These calculated values have been blurred a little, so none is exact.

If you need the trap level E_t − E_v (+2/+1) for Mg on C's site next to Sn on C's site in C (Fd-3m), approximate HSE06 gives 0.1 eV.
This section concerns an AlAs₀.₆₂₅P₀.₃₇₅/Al₀.₇₅Ga₀.₂₅As heterostructure on a (001) GaAs substrate, whose valence band offset E_v(AlAs₀.₆₂₅P₀.₃₇₅) − E_v(Al₀.₇₅Ga₀.₂₅As) in approximate HSE06 with spin–orbit coupling is about -0.30 eV.
Evaluating the [0 1 0] migration barrier for Ga hopping between interstitial positions in aluminum(III) oxide (Al₂O₃) (C2/m, θ-phase, +3 charge state) with approximate r²SCAN gives about 0.50 eV.
For the Hf–vacancy pair moving on the In sublattice in indium monophosphide (InP) (-2 charge state), the energy barrier for three-dimensional migration at the approximate HSE06 level of theory is about 1.72 eV.
